Neural-network predictions for possibly hypothetical materials:

According to ML-r2SCAN with HSE06 band edges, a Zr-on-Ho substitution (ZrHo) in Ho4Na5Si4O16F (I-4) (remark: further charges may be stable; 4f levels left out) has an acceptor ionization energy (0/-) of 6.4 eV.
According to ML-HSE06, Ir on P's site in SiP2 (Pbam) (remark: further charges may be stable) has a (+/0) charge transition level above the VBM of 0.4 eV.
According to ML-r2SCAN+rVV10, a-NiAsSb (atomic ratio Ni:As:Sb = 49:23:28) (remark: a learned potential made the glass) has a density of 7.1 g/cc.
According to ML-r2SCAN+rVV10, GaSb metallic glass (atomic ratio Ga:Sb = 82:18) (remark: a learned potential made the glass) has a density of 5.8 g/cc.
At the ML-r2SCAN level, Th2Sb2O7 (Imma) shows an effective hole mass of 1.2 m₀.
According to ML-r2SCAN, the (112) surface of NiPt5 (I4/mmm) has an E_ads(C) from r2SCAN of 2.0 eV.
At the ML-r2SCAN+rVV10 level, amorphous Hf84Al16 oxynitride with 84% N (remark: a learned potential made the glass) shows an energy of formation from the elements of -2.0 eV atom⁻¹.
At the ML-r2SCAN level, La2AuSn2 (C2/m) shows an estimated electronic band gap of 0.0 eV.
According to ML-r2SCANh, CaAl2Te4 (Cccm) (remark: without LO-TO splitting) has a highest optical phonon frequency at Γ of 373 cm-1.
At the ML-r2SCAN+rVV10 level, ZnTlRbSe3 (Cc) (temperature: 300) shows a Tr(κL)/3 of the isotopically pure material at 300 K (BTE, r2SCAN functional) of 0.5 W/mK.
According to ML-r2SCAN on a learned potential's paths, Ba vacancy migration in Al7Ba6O16 (I-43d) (path: the easiest) has a migration barrier of 1.6 eV.
According to ML-r2SCAN, a dilute Ti solute in ruthenium metal (P6_3/mmc) has a dissolution energy from the elemental solute of -1.1 eV.